Formula & Symmetry & Theory & ρλ along the worst axis [×10⁻¹⁶ Ω m²] \\
\hline
SrVO3 & I4/mcm & ML-r²SCAN & 27.5 \\
DyNi3Mg9 & Cm & ML-r²SCAN & 20.7 \\
Zr5As4Te & Immm & ML-r2SCAN+rVV10 & 33.8 \\
Ca4NiAu & C2/c & ML-r²SCAN & 32.1 \\
Y2Cr2C3 & #12 & ML-r²SCAN & 57 \\
ScNi2Si2 & P4/nmm & ML-r²SCAN & 13.2 \\
Ba2Ag6AuZn & C2/m & ML-r²SCAN & 32.1 \\
BaSr3Ca2Sn2N2 & Pmm2 & ML-r2SCAN+rVV10 & 302 \\
LaFe3Si2 & #191 & ML-r²SCAN & 42.0 \\
SrNi4Si4 & #137 & ML-r²SCAN & 24.6 \\
Mn3Sn & #59 & ML-r²SCAN & 26.8 \\
Mg2Sc3TiIr & #65 & ML-r²SCAN & 50 \\
Ca5Zr3Cu7Pt2 & #31 & ML-r²SCAN & 45.1 \\
Ti8Al3Re3W6 & I-42d & ML-r²SCAN & 29.4 \\
Ca2Y2Pd3 & #166 & ML-r²SCAN & 21.5 \\
Sc2CaZn2Ge2 & R-3m & ML-r2SCAN+rVV10 & 51 \\